Surrogate-model predictions

## zincblende aluminum arsenide, S$_\text{i}$ diffusion, charge state +1
surrogate r2SCAN results
migration barrier: 1.18 eV

## β-silicon nitride, Lu$_\text{i}$ diffusion, charge state +1
surrogate r2SCAN results
migration barrier: 0.47 eV